A fitted model's guesses for materials that may not exist (not first-principles results):

* MgScTaO5 (P-1): ML-r2SCAN+U vibrational free energy (600 K) -35 meV/atom
* K2SrPaTe4 (P2/m): ML-r2SCAN+rVV10 distance to the next valence band 0.62 eV
* trigonal CrAt2 (P-3m1), T/K = 300: ML-r2SCAN+rVV10 lattice thermal diffusivity 2.0 mm²/s
* tetragonal Sc4MgNi5 (P4/mmm): ML-r²SCAN permittivity at 633 nm (ε2) 8